Estimates for ideal, clean interfaces

When the MgO(100)/ScF3(110) interface is calculated with surrogate r2SCAN+rVV10, the work of interfacial separation is 0.47 J/m2.